Predictions of a model fitted to DFT for known or invented materials:

[ML-r²SCAN] ScPd2 in Pnma, orthorhombic, neutral V_Pd center, Pd-rich growth conditions: change in total magnetic moment = 0.01 Bohr magnetons
[ML-r²SCAN] ScCuSn in P-62m, hexagonal, neutral V_Sc center, Sc-rich growth conditions: change in total magnetic moment = 0.00 Bohr magnetons
[ML-r²SCAN+rVV10] SnS2 (tin disulfide) in R-3m, rhombohedral, neutral V_S center, S-rich growth conditions: change in total magnetic moment = 0.00 Bohr magnetons
[ML-r²SCAN] Bi2TeO6 in Pca21, orthorhombic, neutral V_O center, O-rich growth conditions: change in total magnetic moment = 0.00 Bohr magnetons
[ML-r²SCAN+U] W2(PO4)3 in R-3, rhombohedral, neutral V_P center, P-rich growth conditions: change in total magnetic moment = -1.85 Bohr magnetons
[ML-r²SCAN] CaNi2Si in P63/mmc, hexagonal, neutral V_Ni center, Ni-rich growth conditions: change in total magnetic moment = 0.00 Bohr magnetons
[ML-r²SCAN+rVV10] Na2LaAcSe4 in P2/m, monoclinic, neutral V_Se center, Se-rich growth conditions: change in total magnetic moment = 0.00 Bohr magnetons
[ML-r²SCAN] Hf2NI2 in P-3c1, trigonal, neutral V_Hf center, Hf-rich growth conditions: change in total magnetic moment = 0.00 Bohr magnetons
[ML-r²SCAN] Pu4Fe3Nb16 in P4/mmm, neutral Pu vacancy, Pu-rich: change in total magnetic moment = 3.06 Bohr magnetons
[ML-r²SCAN] NiPdPtSn in P4/nmm, tetragonal, neutral V_Pt center, Pt-rich growth conditions: change in total magnetic moment = 0.00 Bohr magnetons
[ML-r²SCAN] NbAu in P4/mmm, tetragonal, neutral V_Au center, Au-rich growth conditions: change in total magnetic moment = -0.01 Bohr magnetons
[ML-r²SCAN+rVV10] AgCd2InSe4 in I-42m, tetragonal, neutral V_Cd center, Cd-rich growth conditions: change in total magnetic moment = 0.00 Bohr magnetons
[ML-r²SCAN] CoPt in P3121, trigonal, neutral V_Pt center, Pt-rich growth conditions: change in total magnetic moment = 0.24 Bohr magnetons
[ML-r²SCAN+U] Zr3Ni2Te7 in Cmcm, orthorhombic, neutral V_Ni center, Ni-rich growth conditions: change in total magnetic moment = 0.01 Bohr magnetons
[ML-r²SCAN] YMn4Si2 in Pnnm, orthorhombic, neutral V_Si center, Si-rich growth conditions: change in total magnetic moment = 0.62 Bohr magnetons
[ML-r²SCAN] Hf4CdN4 in I4/m, tetragonal, neutral V_N center, N-rich growth conditions: change in total magnetic moment = 0.00 Bohr magnetons
[ML-r²SCAN] Sc3Nb2Si3 in Cmcm, orthorhombic, neutral V_Si center, Si-rich growth conditions: change in total magnetic moment = 0.00 Bohr magnetons
[ML-r²SCAN] Er5SeS5 in C2/m, monoclinic, neutral V_S center, S-rich growth conditions (remark: 4f moments left out): change in total magnetic moment = 0.00 Bohr magnetons
[ML-r²SCAN] orthorhombic Gd2TiO5, neutral V_O center, O-rich growth conditions: change in total magnetic moment = 0.01 Bohr magnetons
[ML-r²SCAN] BeSO4 in Pnma, neutral Be vacancy, Be-rich: change in total magnetic moment = 1.59 Bohr magnetons
[ML-r²SCAN] Ca6RhCu2 in P21/c, neutral Rh vacancy, Rh-rich: change in total magnetic moment = 0.00 Bohr magnetons
[ML-r²SCAN] Zr4NiBi2 in I4/mcm, tetragonal, neutral V_Zr center, Zr-rich growth conditions: change in total magnetic moment = 0.01 Bohr magnetons
[ML-r²SCAN] MgGe2P2 in P42mc, tetragonal, neutral V_P center, P-rich growth conditions: change in total magnetic moment = 0.96 Bohr magnetons
[ML-r²SCAN] Ta3Zn2Ga in P4132, cubic, neutral V_Ta center, Ta-rich growth conditions: change in total magnetic moment = 0.00 Bohr magnetons
[ML-r²SCAN] Ti6NiSb2 in P-62m, hexagonal, neutral V_Sb center, Sb-rich growth conditions: change in total magnetic moment = 0.03 Bohr magnetons
[ML-r²SCAN] TiNi2P in I41/amd, tetragonal, neutral V_P center, P-rich growth conditions: change in total magnetic moment = -0.01 Bohr magnetons
[ML-r²SCAN] LaTi4Al8 in I4/mmm, tetragonal, neutral V_Ti center, Ti-rich growth conditions: change in total magnetic moment = 0.81 Bohr magnetons
[ML-r²SCAN] Sn3Nb4O12 in Im-3m, cubic, neutral V_O center, O-rich growth conditions: change in total magnetic moment = 0.00 Bohr magnetons
[ML-r²SCAN] Ba(PF6)F in P-1, triclinic, neutral V_P center, P-rich growth conditions: change in total magnetic moment = 0.97 Bohr magnetons
[ML-r²SCAN] CoY2Se4 in I-43m, cubic, neutral V_Y center, Y-rich growth conditions: change in total magnetic moment = 1.12 Bohr magnetons
[ML-r²SCAN] Ru3Ir in Pm-3n, cubic, neutral V_Ru center, Ru-rich growth conditions: change in total magnetic moment = 0.00 Bohr magnetons
[ML-r²SCAN] C8H8ClNO6 in P-1, triclinic, neutral V_N center, N-rich growth conditions: change in total magnetic moment = 1.06 Bohr magnetons